Approximate values from a learned model for real and hypothetical materials (not calculations):

When tetragonal BaPtAl$_6$ (space group P4/mmm, No. 123) is calculated with ML-DFT (r2SCAN), the ħω_p is 4.78 eV.
When Ga2Ag3SbTe3 (space group P6/mmm) is calculated with ML-DFT (r2SCAN), the ħω_p is 1.69 eV.
When tetragonal Ti$_4$NiC$_2$ (space group I4/mmm, No. 139) is calculated with ML-DFT (r2SCAN), the ħω_p is 2.80 eV.
We ran ML-DFT (r2SCAN) on tetragonal Zr$_{12}$AuSn$_3$ (space group P4/mmm, No. 123) and found that its ħω_p is 2.91 eV.
We ran ML-r2SCAN+rVV10 on Bi6InTe3Se2 (space group C2/m) and found that its ħω_p is 2.82 eV.
When BaSn2Sb2 (space group P1) is calculated with ML-r2SCAN+rVV10, the ħω_p is 0.45 eV.
We ran ML-DFT (r2SCAN) on monoclinic Cu$_6$Pd$_2$C (space group P2$_1$/c, No. 14) and found that its ħω_p is 4.01 eV.
When tetragonal Y$_2$Rh$_4$GaGe$_3$ (space group P$\bar{4}$m2, No. 115) is calculated with ML-DFT (r2SCAN), the ħω_p is 4.08 eV.